Within ML-HSE06, KRaP [Pnma] is found to have a predicted energy band gap of 1.49 eV. a-Ge–As–Se–S (19 at.% Ge, 25 at.% As, 25 at.% Se and 31 at.% S) was studied in ML-r2SCAN+rVV10 (remark: a learned potential made the glass), where its modulus of elasticity equals 16.9 GPa. Within ML-r²SCAN, a (010) slab of Sr3Co8Ge8 [Pm, No. 6] is found to have an E_vac − E_F of 3.69 eV. Within ML-r²SCAN, Gd3Ti5V8Ge2B10 [R3, No. 146] is found to have a resistivity ρ at 300 K of 56 μΩ cm. Oxygen vacancy diffusion in Y2Hf2O7 [Fd-3m, No. 227] (ion charge: -2, path: the easiest) was studied in ML-r2SCAN+U on a learned potential's paths, where its activation barrier for hopping equals 0.71 eV. a-Ga–Ag–Se (37 at.% Ga, 14 at.% Ag and 49 at.% Se) was studied in ML-r²SCAN (remark: a learned potential made the glass), where its total dielectric constant (electronic + ionic) equals 14.6. Within ML-r²SCAN, amorphous SiO2/HfO2 with a mixed-oxide dipole layer (50% Ga, 50% Lu) (remark: a learned potential made the glass; this method failed a lab check; the HfO2 is largely crystalline) is found to have a ΔVt of -0.078 V. Within ML-r²SCAN, CaMg4CdO6 [P-1, No. 2] is found to have a static ε_r of 14.5. Within ML-HSE06, a (010) slab of Na3AuS2 [Ibam, No. 72] (from the bulk band edges) is found to have a VBM depth below vacuum of 4.11 eV. La5Dy3Si5Ge2Rh4 [P-62m] was studied in ML-r²SCAN (remark: 4f levels left out), where its predicted energy band gap equals 0.00 eV. Within ML-r²SCAN, BaPrAlTiO6 [P21/m] is found to have a m_e* of 1.78 m0. Ni–Cu–Sn–Al metallic glass (61 at.% Ni, 20 at.% Cu, 17 at.% Sn and 2 at.% Al) was studied in ML-r²SCAN (remark: a learned potential made the glass), where its mass per unit volume equals 8.91 g/cm^3. Within ML-r2SCAN with HSE06's shift, amorphous As18Ga25Se53Te4 (remark: a learned potential made the glass; this method failed a lab check) is found to have a predicted optical band gap E_g from the Tauc plot of 1.47 eV. Within ML-HSE06 on a learned potential's paths, Ag migration by the vacancy mechanism in Sc2CdAg2GeTe4S3 [I-4m2] (charge: 1, path: the easiest) is found to have an activation barrier for hopping of 0.43 eV. Within ML-r2SCAN+rVV10, a (01-13) slab of MgGaS2Cl [P-3m1, No. 164] (from the bulk band edges) is found to have a VBM depth below vacuum of 6.55 eV. A (010) slab of BeSiCl6·4H2O [P21/c, No. 14] (from the bulk band edges) was studied in ML-HSE06, where its VBM depth below vacuum equals 8.14 eV. amorphous Si90Mo10 oxynitride with 25% N was studied in ML-r2SCAN+rVV10 (remark: a learned potential made the glass), where its energy of formation equals -2.35 eV atom⁻¹. a-MgSiBOx (Mg:Si:B = 46:35:19) was studied in ML-r2SCAN+rVV10 (remark: a learned potential made the glass), where its mass per unit volume equals 2.65 g/cm^3. Co2TiGa [Pnma, No. 62] was studied in ML-r2SCAN+rVV10, where its bulk elastic modulus equals 164 GPa. Within ML-r2SCAN with HSE06 band edges, a nitrogen-on-sulfur substitution in Sr2SiS4 [P21/m, No. 11] (remark: further charges may be stable) is found to have an acceptor ionization energy (0/−) of 1.14 eV. Within ML-r2SCAN+rVV10, Ba4Ca2Zn3As6 [I-4, No. 82] (calculated at 300 K) is found to have a lattice contribution to thermal conductivity in the isotopically pure limit of 1.36 W m⁻¹ K⁻¹. Within ML-HSE06, Sr4BiY3Te8 [P4/mmm] is found to have a predicted energy band gap of 0.00 eV. a-AlCaSiOx (Al:Ca:Si = 67:24:9) was studied in ML-r2SCAN with HSE06's shift (remark: a learned potential made the glass; this method failed a lab check), where its predicted optical band gap E_g from the Tauc plot equals 5.69 eV. an AlAsSb (50% Sb)/Zn0.25Mg0.75Se0.75Te0.25 heterostructure, coherently strained to (110)-oriented InP was studied in ML-HSE06 + spin-orbit coupling (remark: this method failed a lab check), where its conduction band step from AlAs0.5Sb0.5 to Zn0.25Mg0.75Se0.75Te0.25 equals -0.15 eV.